# Surrogate-model predictions for real and hypothetical materials

With ML-r2SCAN, quasi-harmonic to first order, we obtain for Ti2ZrN3 (I4/mmm, no. 139) a mean linear thermal expansion at 300 K by r2SCAN of 8 10⁻⁶/K.
With ML-r2SCAN, quasi-harmonic to first order, we obtain for Ga2Ir3As3 (Immm, no. 71) a mean linear thermal expansion at 300 K by r2SCAN of 8 10⁻⁶/K.
Calculations on Cd4TiO6 (C222, no. 21) with ML-r2SCAN, quasi-harmonic to first order yield a mean linear thermal expansion at 300 K by r2SCAN of 6 10⁻⁶/K.
Calculations on Ba3Cr5 (Cmcm, no. 63) with ML-r2SCAN, quasi-harmonic to first order yield a mean linear thermal expansion at 300 K by r2SCAN of 19 10⁻⁶/K.
With ML-r2SCAN+U, we obtain for trirutile Ta2VO6 a mean linear thermal expansion at 300 K of 4 ppm/K.
Calculations on Mg4Nb2O9 (P-3c1) with ML-r2SCAN, quasi-harmonic to first order yield a mean linear thermal expansion at 300 K by r2SCAN of 9 10⁻⁶/K.
Calculations on ErMoN2 (Pnma) with ML-r2SCAN, quasi-harmonic to first order yield a mean linear thermal expansion at 300 K by r2SCAN of 6 10⁻⁶/K.
With ML-r2SCAN, quasi-harmonic to first order, we obtain for Zr2TiAu4 (I4/mmm, no. 139) a mean linear thermal expansion at 300 K by r2SCAN of 10 10⁻⁶/K.
With ML-DFT (r2SCAN), we obtain for Mg6Sn4Pd5Au (I4/mcm) a mean linear thermal expansion at 300 K of 16 ppm/K.
Calculations on CoInGe (Pnma, no. 62) with ML-DFT (r2SCAN) yield a mean linear thermal expansion at 300 K of 15 ppm/K.
Calculations on KZn2InS4 (P42/nmc, no. 137) with ML-r2SCAN, quasi-harmonic to first order yield a mean linear thermal expansion at 300 K by r2SCAN of 16 10⁻⁶/K.
Calculations on SrF2 (Fm-3m, no. 225) with ML-DFT (r2SCAN) yield a mean linear thermal expansion at 300 K of 18 ppm/K.
With ML-r2SCAN+rVV10, we obtain for TlGaSi2 (I-42d) a mean linear thermal expansion at 300 K of 9 ppm/K.
With ML-DFT (r2SCAN), we obtain for In6TeO12 (R-3, no. 148) a mean linear thermal expansion at 300 K of 7 ppm/K.
With ML-r2SCAN, quasi-harmonic to first order, we obtain for GaHf2P3 (P-3m1) a mean linear thermal expansion at 300 K by r2SCAN of 12 10⁻⁶/K.
With ML-DFT (r2SCAN), we obtain for Ni5RuRh6 (P4/m) a mean linear thermal expansion at 300 K of 10 ppm/K.
With ML-r2SCAN, quasi-harmonic to first order, we obtain for KBaSrFe4IO11 (P-1, no. 2) a mean linear thermal expansion at 300 K by r2SCAN of 12 10⁻⁶/K.
With ML-DFT (r2SCAN), we obtain for Ni4N (Pm-3m) a mean linear thermal expansion at 300 K of 10 ppm/K.
Calculations on Zn2Cd13Te11S4 (P-43m) with ML-r2SCAN+rVV10 yield a mean linear thermal expansion at 300 K of 5 ppm/K.
Calculations on ZrPd4Au4 (I4/mmm) with ML-r2SCAN, quasi-harmonic to first order yield a mean linear thermal expansion at 300 K by r2SCAN of 13 10⁻⁶/K.
With ML-r2SCAN, quasi-harmonic to first order, we obtain for HfZrBi (Pnma, no. 62) a mean linear thermal expansion at 300 K by r2SCAN of 9 10⁻⁶/K.
With ML-r2SCAN, quasi-harmonic to first order, we obtain for MnCrC2 (P4/mmm) a mean linear thermal expansion at 300 K by r2SCAN of 8 10⁻⁶/K.
With ML-r2SCAN, quasi-harmonic to first order, we obtain for HfNbC2 (Fd-3m, no. 227) a mean linear thermal expansion at 300 K by r2SCAN of 6 10⁻⁶/K.
Calculations on MgTiO3 (R-3) with ML-r2SCAN, quasi-harmonic to first order yield a mean linear thermal expansion at 300 K by r2SCAN of 8 10⁻⁶/K.
Calculations on Tl2SrTe2 (P4/nmm, no. 129) with ML-r2SCAN+rVV10, quasi-harmonic to first order yield a mean linear thermal expansion at 300 K by r2SCAN of 21 10⁻⁶/K.
Calculations on Ba3Na5Ta3Ge5O23 (P-1, no. 2) with ML-r2SCAN, quasi-harmonic to first order yield a mean linear thermal expansion at 300 K by r2SCAN of 11 10⁻⁶/K.
Calculations on Mg3P2O8 (Cmce, no. 64) with ML-DFT (r2SCAN) yield a mean linear thermal expansion at 300 K of 8 ppm/K.
With ML-DFT (r2SCAN), we obtain for TaSn3 (P42/mnm) a mean linear thermal expansion at 300 K of 9 ppm/K.
With ML-r2SCAN, quasi-harmonic to first order, we obtain for SrSn3Sb2RuRh (I-4m2, no. 119) a mean linear thermal expansion at 300 K by r2SCAN of 12 10⁻⁶/K.
With ML-r2SCAN+rVV10, we obtain for Al2GeAs (P-4m2, no. 115) a mean linear thermal expansion at 300 K of 5 ppm/K.
Calculations on Cs2Y2SiTe4S2 (R3) with ML-r2SCAN+rVV10, quasi-harmonic to first order yield a mean linear thermal expansion at 300 K by r2SCAN of 18 10⁻⁶/K.
Calculations on Zr2Co3Si (P63/mmc) with ML-DFT (r2SCAN) yield a mean linear thermal expansion at 300 K of 9 ppm/K.